The room-temperature ML-estimated lattice contribution to the thermal conductivity of K6Ta2.49Nb1.51S22 is 1.35 W/(m K).